Estimates, from a fitted model

Columns: ML-estimated bulk modulus [GPa]; ML-estimated Debye characteristic temperature [K]; ML-estimated thermal conductivity [W/m·K]; ML-estimated highest phonon frequency ω_max [cm-1]
Zr0.75Al0.25Mn2 [P63/mmc]: 130 410 6.3 345
TeBPt3: 130 180 16.7 676
NdLiS2: 51 310 1.99 315
AlV5: 160 450 11.0 369
LaMn0.35Ga0.65O3: 160 430 2.97 682
Pd(OH)2: 60 330 7.3 2669
Rb4SrO3: 31 200 1.38 283
MnTeH8Cl2O7: 28 300 1.53 2755
P2Se0.15O2.85: 17 290 2.81 1189
FeHBr: 21 210 3.56 1452
Ga2Ti3C: 140 520 23.8 602
Rb0.25K0.75F: 31 300 2.59 215
HgRh2Se4: 90 180 2.04 259
Fe1.89Mg0.11SiO4: 140 520 2.95 958
CrSeBr: 19 210 3.70 294
YbReSe4: 48 170 1.91 260